Just to confirm, the room-temperature ML-estimated elastic stiffness constant C44 of Co0.1Pt0.9 is 96 GPa.